Rough figures, taken from calculations and perturbed at random.

For a complex of the hydrogen interstitial and an arsenic atom occupying a silicon lattice site in 4H-SiC, the binding energy of the complex for neutral defects (positive = bound) at the approximate HSE06 level of theory is about 2.48 eV.
Estimated binding energy of the complex for neutral defects (positive = bound) for a complex of the hydrogen interstitial and a beryllium atom occupying a gallium lattice site in GaSb (approximate HSE06): 1.32 eV.
Method: approximate HSE06; property: binding energy of the complex for neutral defects (positive = bound); structure: a complex of a magnesium atom occupying a gallium lattice site and a cadmium atom occupying a gallium lattice site in GaN; value: 0.26 eV.
System: a complex of a tin atom occupying a gallium lattice site and a germanium atom occupying a gallium lattice site in β-Ga2O3; functional: approximate HSE06; binding energy of the complex for neutral defects (positive = bound): about -0.4 eV.
Question: For a complex of a zinc atom occupying an aluminum lattice site and a gallium atom occupying an aluminum lattice site in α-Al2O3 (R-3c, #167), what is the binding energy of the complex for neutral defects (positive = bound) in approximate HSE06? Answer: -0.32 eV.
With the approximate HSE06 functional, the binding energy of the complex for neutral defects (positive = bound) for a complex of an oxygen atom occupying a nitrogen lattice site and an oxygen atom occupying a nitrogen lattice site in AlN works out to 1.30 eV.
Note on C on Ga's site next to interstitial N in wurtzite GaN (P63mc): binding energy of the complex for neutral defects (positive = bound) with approximate HSE06 is 4.42 eV.
[approximate HSE06] The binding energy of the complex for neutral defects (positive = bound) for interstitial C next to interstitial N in 4H-SiC (P63mc) (remark: N_i can rearrange into a lower defect) is 2.9 eV.
The predicted binding energy of the complex for neutral defects (positive = bound) for a complex of a scandium atom occupying a silicon lattice site and a phosphorus atom occupying a silicon lattice site in 4H-SiC (P63mc, #186), using approximate HSE06, is 2.97 eV.
For the binding energy of the complex for neutral defects (positive = bound) of a complex of an oxygen-site vacancy and an oxygen-site vacancy in monoclinic HfO2, approximate HSE06 yields about -0.61 eV.
If approximate HSE06 is used for a complex of a gallium-site vacancy and a magnesium atom occupying a gallium lattice site in GaP (remark: Mg_Ga–v_Ga(0) can rearrange into a lower defect; Mg_Ga–v_Ga can rearrange into a lower defect; v_Ga can rearrange into a lower defect), the resulting binding energy of the complex for neutral defects (positive = bound) is about 1.0 eV.
For the binding energy of the complex for neutral defects (positive = bound) of a complex of the hydrogen interstitial and an aluminum atom occupying a silicon lattice site in sinoite (Si2N2O), approximate HSE06 yields about 4.62 eV.
Within approximate HSE06, the binding energy of the complex for neutral defects (positive = bound) for a complex of a fluorine atom occupying an oxygen lattice site and an aluminum atom occupying a hafnium lattice site in monoclinic HfO2 (P21/c, #14) comes to 5.62 eV.
Question: For a complex of the hydrogen interstitial and a substitutional tellurium impurity in Si, what is the binding energy of the complex for neutral defects (positive = bound) in approximate HSE06? Answer: 2.02 eV.
